cubic V3NbN4 [Pm-3m] was studied in ML-PBEsol, where its electron-phonon resistivity at 300 K equals 32.0 μΩ cm. the β-(AlxIn1−x)2O3 (x = 0.75)/β-(InxGa1−x)2O3 (x = 0.125) heterojunction, (010) orientation, at the in-plane lattice constant of β-Al2O3 was studied in an ML model of a dielectric-dependent hybrid+SOC (remark: this method failed a lab check), where its conduction band discontinuity ΔEc (positive if higher in β-In0.25Ga1.75O3) equals -1.08 eV. monoclinic BaSe2Sn2O7 [C2/m] (T = 300 K) was studied in ML-r2SCAN+U, where its kL (no isotope scattering) equals 1.03 W/m·K. Within ML-r2SCAN, amorphous Si35Al33La20Ti12 oxide (remark: a learned potential made the glass) is found to have an energy of formation (E_form) of -3.20 eV atom⁻¹. Within ML-r2SCAN, the (010) surface of LaMg2Al10 [Fmmm] is found to have a surface energy per unit area of 0.89 J m-2. Within ML-r2SCAN+rVV10, Nd2Y2Zn2N [Pm] is found to have a compression modulus of 67 GPa. monoclinic ordered Ge0.5Si0.5Sb [Cm] was studied in ML-r2SCAN+rVV10, where its modulus of elasticity in shear equals 16.7 GPa. a Ta2AlC(0001) (P6_3/mmc)/BaSnO3(110) (Pm-3m) Schottky contact was studied in ML-r2SCAN+rVV10 with HSE06 band edges (remark: this method failed a lab check), where its Schottky barrier height for electrons equals -0.68 eV.